crystal; space group; theory; total integrated IR intensity [km/mol]
BaBi2O2F4; P3; ML-r2SCAN meta-GGA; 4756